# Properties predicted by machine learning for materials that may not exist (not calculations)

- Cs$_2$NaMoCl$_6$ in P2, #3: ML-r2SCAN+U+rVV10 m$_h$* 6 m_e
- PtZrO$_4$ in C2, #5: ML-r²SCAN Tr(κ$_L$)/3 of the isotopically pure material at 300 K (BTE, r2SCAN functional) 16 W m-1 K-1
- amorphous 76.5ZrO$_2$-18.5Nb$_2$O$_5$-4.9Al$_2$O$_3$ (mol%): ML-r²SCAN (remark: a learned potential made the glass) static dielectric constant 23
- Y3MgRuIr2As2 in Pccm: ML-r²SCAN estimated electronic band gap 0.0 eV
- calcium metaborate (CaB$_2$O$_4$) in P6$_3$, #173, boron vacancy hopping, ion charge: 2, path: the easiest: ML-r2SCAN on a learned potential's paths diffusion energy barrier 1.9 eV
- germanium carbide (GeC) in R3m, #160: ML-r²SCAN Tr(κ$_L$)/3 of the isotopically pure material at 300 K (BTE, r2SCAN functional) 293 W m-1 K-1
- Ti$_5$Tl$_{15}$BTeO$_{25}$(11$\bar{2}$0) in P6$_3$, #173, from the bulk band edges: ML-r²SCAN IP 5.2 eV
- CdNiIO$_6$ in P$\bar{3}$1c, #163: ML-HSE high-frequency relative permittivity 4.7
- Co$_{13}$Ir$_3$ in Pmm2, #25: ML-r²SCAN estimated electronic band gap 0.0 eV
- vanadium(V) fluoride (VF$_5$) in C2/c, #15: ML-r2SCAN+rVV10 m$_h$* 16 m_e
- Sc$_3$SbS$_{12}$ in P1, #1: ML-r2SCAN+rVV10 m$_h$* 1.8 m_e
- Be$_4$ZrN$_4$ in P2/c, #13, zirconium–beryllium anti-site defect pair, charge: 0: ML-r²SCAN energy required to interchange two atoms on nearby lattice sites 2.6 eV
- amorphous 73Ta$_2$O$_5$-27Al$_2$O$_3$ (mol%): ML-r2SCAN+rVV10 (remark: a learned potential made the glass) ρ 6.7 g/cm3
- Sc$_3$TcN$_4$ in Pm$\bar{3}$m, #221: ML-r²SCAN formation energy per atom -1.6 eV/atom
- ScB12 on InGaAs2(110): ML-r2SCAN with HSE06 band edges (remark: this method failed a lab check) Schottky barrier to the conduction band -0.3 eV
- BaGe$_2$Sb$_2$ in P4$_2$mc, #105, tellurium-for-antimony substitution: ML-r2SCAN with HSE06 band edges (remark: further charges may be stable) transition level ε(1+/0) measured from the VBM 0.4 eV
- YTaO4 in C2/c, Pt on Y's site: ML-HSE (remark: further charges may be stable) transition level ε(0/1-) measured from the VBM 2.3 eV
- amorphous 88SiO$_2$-4.7La$_2$O$_3$-7.3MgO (mol%): an ML model of a learned potential ρ 2.6 g/cm3
- Rb$_4$Cu$_3$F$_{10}$(111) in Cmce, #64: ML-r²SCAN IP 5.0 eV
- Ag in Fm-3m, dilute Sb solute: ML-r²SCAN ΔH$_{sol}$ (elemental solute reference) 0.2 eV
- YRuSi in Pnma, #62: ML-r2SCAN+rVV10 formation energy per atom -0.9 eV/atom
- GeP$_2$O$_7$CH$_3$ in P3, #143: ML-HSE estimated electronic band gap 5.3 eV
- amorphous As14Se62S24: ML-r2SCAN+rVV10 (remark: a learned potential made the glass) formation energy per atom (E$_{form}$) 0.1 eV/atom
- Pu3BiS2 in P-3m1: ML-r2SCAN+rVV10 estimated electronic band gap 0.0 eV